| crystal | theory | remark | hole barrier from the first layer into the second [eV] |
|---|---|---|---|
| BaHf₀.₂₅Ge₀.₇₅O₃/YGa₀.₂₅Lu₀.₇₅O₃ heterojunction, coherently strained to (001)-oriented YGa₀.₂₅Lu₀.₇₅O₃ | an ML model of a dielectric-dependent hybrid with spin–orbit coupling | this method failed a lab check | -0.50 |